Estimates, from a fitted model

Columns: ML-estimated atomic volume [Å³]; ML-estimated formation enthalpy per atom [eV/at.]; ML-estimated thermal conductivity λ [W/(cm K)]; ML-estimated bulk modulus B [GPa]
Ba13Dy8Zn4Si4O37 [I4/m] = 15.05, -3.3, 0.0150, 117
CdB2O4 = 9.79, -2.4, 0.067, 159
H₆C₄SBr₂O₂ [P2₁/c] = 13.15, -0.29, 0.0151, 10.3
GdAsPd = 19.91, -1.2, 0.0291, 98
Yb₂Te₂Se₂O₁₃ = 14.44, -1.8, 0.0261, 54
H8C16I3Cl4O12 = 14.55, -0.33, 0.0201, 10.8
BaSeO = 24.4, -2.0, 0.0145, 46.8
La₄Ge₂Te₇S₃ = 29.3, -1.3, 0.0079, 44.5
LaH₂BrO₂ = 14.37, -2.3, 0.0211, 48.2
Sr₂Y₂CuPdO₈ = 13.18, -2.6, 0.0192, 129
KH4CN3 = 9.80, -0.26, 0.0184, 24.2
SmFe₀.₂₅Ru₀.₇₅AsO₀.₇₉F₀.₂₁ = 16.85, -2.0, 0.0213, 119
K₂Sr₃LiAl₃As₆ = 26.0, -1.0, 0.0170, 40.6
YbAl₂Ge₃ = 20.2, -0.40, 0.153, 70
CaZn₃Br₂N₂ = 19.06, -1.0, 0.0236, 60
BaTiGeSe5 = 27.0, -1.2, 0.0066, 31.8
Ba₂Ca₂Sb₂O = 30.0, -1.8, 0.0104, 43.6
K₃MoO₃F₃ [R3] = 16.90, -2.6, 0.0137, 31.0
AsH₂NOF₁₀ = 12.27, -1.5, 0.0107, 10.0
FeBi₈SbCl₉ = 29.4, -0.68, 0.00496, 29.3
Mn₃Bi₂O₆ = 14.26, -1.6, 0.0203, 77
FeSc₃(AlO₃)₄ = 9.97, -3.4, 0.059, 209
Hg₂GaNaS₄ = 24.0, -0.66, 0.0080, 41.7
CrH₆CN₃BrO₃ = 11.42, -0.72, 0.0174, 19.3
Rb₂ZnCoC₆N₆ = 17.58, -0.16, 0.0160, 40.2
FeNi₃O₆ = 9.72, -1.2, 0.060, 169
K2WCl6 = 26.5, -1.6, 0.0123, 16.8
Er₅Si₁.₇₂Sb₁.₂₈ = 24.7, -0.9, 0.0346, 75
MnH₇F₃NO₇ = 9.87, -1.0, 0.0125, 18.5
BaPt₀.₉Ni₀.₁Ge₃ = 21.2, -0.65, 0.230, 84
HoPt = 21.2, -1.2, 0.307, 119
AuS₁₂Tl₅ = 25.4, -0.18, 0.0071, 25.9